Properties predicted by machine learning for real and hypothetical materials:

interface of In0.8125Ga0.1875As0.875P0.125 with In0.25Al0.625Ga0.125As grown on GaAs(001) by ML-HSE06 + spin-orbit coupling -> predicted energy gap of In0.25Al0.625Ga0.125As 1.8 eV
interface of Al0.3125In0.6875P with Ga0.8125In0.1875Sb grown on InP(001) by ML-HSE06 + spin-orbit coupling -> predicted energy gap of In0.1875Ga0.8125Sb 0.46 eV
interface of MgS with Al0.8125In0.1875P grown on Al0.5625Ga0.4375P(001) by ML-HSE06 + spin-orbit coupling -> predicted energy gap of In0.1875Al0.8125P 2.2 eV
interface of In0.1875Al0.125Ga0.6875As0.875Sb0.125 with GaP0.3125As0.6875 grown on GaAs(001) by ML-HSE06 + spin-orbit coupling -> predicted energy gap of GaAs0.6875P0.3125 1.6 eV
interface of InP0.875As0.125 with Ga0.0625Al0.9375As grown on AlAs0.875P0.125(110) by ML-HSE06 + spin-orbit coupling -> predicted energy gap of Al0.9375Ga0.0625As 1.9 eV
interface of In0.125Ga0.875As0.6875P0.3125 with Ga0.8125In0.1875P grown on GaAs0.8125P0.1875(001) by ML-HSE06 + spin-orbit coupling -> predicted energy gap of In0.1875Ga0.8125P 2.0 eV
interface of Ga0.5In0.5As with GaAs grown on In0.25Ga0.75As(001) by ML-HSE06 + spin-orbit coupling -> predicted energy gap of GaAs 1.0 eV
interface of Sn with Sn0.125Si0.875 grown on Si0.3125Ge0.6875(110) by ML-HSE06 + spin-orbit coupling -> predicted energy gap of Si0.875Sn0.125 0.8 eV
interface of InAs with Ga0.75Al0.25Sb grown on InP(001) by ML-HSE06 + spin-orbit coupling -> predicted energy gap of Al0.25Ga0.75Sb 0.8 eV
interface of GaSb with Al0.8125Ga0.1875As0.125Sb0.875 grown on In0.25Al0.75Sb(001) by ML-HSE06 + spin-orbit coupling -> predicted energy gap of Al0.8125Ga0.1875As0.125Sb0.875 1.2 eV
interface of InAs with Al0.5In0.5As grown on InAs0.75P0.25(110) by ML-HSE06 + spin-orbit coupling -> predicted energy gap of In0.5Al0.5As 1.0 eV
interface of Ge0.3125Si0.6875 with Al0.375Ga0.625As0.5P0.5 grown on Si0.25Ge0.75(001) by ML-HSE06 + spin-orbit coupling -> predicted energy gap of Al0.375Ga0.625As0.5P0.5 1.7 eV
interface of Mg0.8125Cd0.1875Se with Cd0.375Mg0.625S0.25Se0.375Te0.375 grown on InP(001) by ML-HSE06 + spin-orbit coupling -> predicted energy gap of Cd0.375Mg0.625S0.25Se0.375Te0.375 2.0 eV
In0.25Al0.1875Ga0.5625P/In0.1875Al0.4375Ga0.375As0.8125P0.1875 on GaAs(001) by ML-HSE06 + spin-orbit coupling -> predicted energy gap of In0.1875Al0.4375Ga0.375As0.8125P0.1875 1.9 eV
interface of InSb0.9375As0.0625 with In0.125Al0.1875Ga0.6875As grown on GaAs(001) by ML-HSE06 + spin-orbit coupling -> predicted energy gap of In0.125Al0.1875Ga0.6875As 1.3 eV
interface of Al0.875In0.125As with GaAs grown on In0.0625Al0.9375P(001) by ML-HSE06 + spin-orbit coupling -> predicted energy gap of GaAs 1.4 eV
interface of Si0.0625Ge0.84375Sn0.09375 with Ga0.5In0.5P grown on GaAs(110) by ML-HSE06 + spin-orbit coupling -> predicted energy gap of In0.5Ga0.5P 1.9 eV
interface of Cd0.3125Zn0.6875Se with Ge grown on Si0.03Ge0.97(001) by ML-HSE06 + spin-orbit coupling -> predicted energy gap of Ge 0.7 eV
interface of Mg0.9375Cd0.0625S with GaSb0.1875As0.8125 grown on GaAs0.5625Sb0.4375(110) by ML-HSE06 + spin-orbit coupling -> predicted energy gap of GaAs0.8125Sb0.1875 0.62 eV
interface of Hg0.125Zn0.875S0.3125Se0.6875 with Cd0.5625Zn0.4375S grown on Si(001) by ML-HSE06 + spin-orbit coupling -> predicted energy gap of Zn0.4375Cd0.5625S 2.3 eV
interface of Ga0.125In0.875P with MgS0.0625Se0.5625Te0.375 grown on GaSb(001) by ML-HSE06 + spin-orbit coupling -> predicted energy gap of MgS0.0625Se0.5625Te0.375 2.8 eV
interface of CdSe with Ga0.625Al0.375Sb grown on InAs(001) by ML-HSE06 + spin-orbit coupling -> predicted energy gap of Al0.375Ga0.625Sb 1.1 eV
interface of Ga0.375Al0.625As with Al0.125Ga0.875As0.625P0.375 grown on GaP(001) by ML-HSE06 + spin-orbit coupling -> predicted energy gap of Al0.125Ga0.875As0.625P0.375 1.8 eV
interface of Ga0.5In0.5P with In0.4375Al0.4375Ga0.125As0.1875P0.8125 grown on GaAs(001) by ML-HSE06 + spin-orbit coupling -> predicted energy gap of In0.4375Al0.4375Ga0.125As0.1875P0.8125 2.1 eV